Estimates, from a fitted model

Columns: ML-estimated forbidden gap [electron volts]; ML-estimated characteristic Debye temperature [K]; ML-estimated heat of formation [eV/atom]; ML-estimated bulk modulus [GPa]; ML-estimated shear modulus [gigapascals]
RbTa(AsS4)2 2.0 186 -0.61 16.1 10
AlLiO4Y (Ama2) 5.6 616 -3.29 134 73
Co2.16Ni0.84V2O8 (Cmce) 1.9 490 -1.92 125 54
CaO4Y2 5.7 493 -3.74 121 68
Cu1.75Co0.25O 2.3 216 -0.66 115 15
K2Zn3As4H4O12 4.4 283 -1.52 28.7 16
AsGeKSe4 1.9 164 -0.55 16.0 9
N4SrTa2 (Cmcm) 1.3 459 -1.29 206 120
K1.2Na0.8CdS2 (Ibam) 3.0 238 -1.13 28.6 14
Br7CsNd2 4.7 139 -2.25 18.3 9
CsCd6Se7 1.8 166 -0.80 41.5 14
AuBr4Cs 1.9 97.2 -0.88 10.7 4.7
Gd1.3Dy0.7Te3 0.61 192 -1.58 52 26
As5O43Pb5Y17 3.9 402 -2.99 121 55
Mg0.2Pb0.8In6Te10 0.9 155 -0.43 25.7 12
K2Dy1.6In0.4Ti3O10 3.3 508 -3.19 136 73
Cs2P0.25Pt1.75MnSe6 1.1 135 -0.74 19.3 10
Mg0.01Be0.99Te 2.9 331 -0.49 65 40
La2Sn3Ge2S7 1.6 241 -1.10 43.1 23
Rb9Bi9.75Sb3.25S24 1.3 183 -0.69 28.2 15
BaCuPrSe3 1.9 218 -1.79 47.3 25
Nd2CoIrWO8 1.5 351 -2.46 156 57
K3NbS4 3.1 201 -1.40 19.2 8
Pb0.4Ca0.3Sr0.3MoO3.92C0.08 3.5 312 -2.27 70 31